Estimated by a model fitted to DFT

crystal; functional; remark; result
CuAu(101) on ScB2(10−11) (aluminium diboride structure); surrogate r²SCAN+rVV10; this method has passed no lab check, and failed one on pairs that react; interface separation energy 3 J/m2
Nd₂O₂S (0001) deposited on Ca₄Sb₂O (001); surrogate r²SCAN+rVV10; -; work of separation per unit area 0.6 J/m2
K₂O (111) deposited on SnO (001); surrogate r²SCAN+rVV10; -; work of separation per unit area 0.2 J/m2
V (110) coating on MoN-terminated MoN (112̄0); surrogate r²SCAN+rVV10; this method has passed no lab check, and failed one on pairs that react; interface separation energy 5.3 J/m2